Estimates for ideal, clean interfaces

- R-3m RbSmS2(10-14) covered by R-3m KTbS2(10-14): estimated r²SCAN+rVV10 ideal work of separation 1 J/m2
- Re(0001) on Al2SiO5(001) (andalusite structure): estimated r²SCAN+rVV10 (remark: this method failed a lab check: a work of adhesion's change between two substrates) ideal work of separation 1.3 J/m2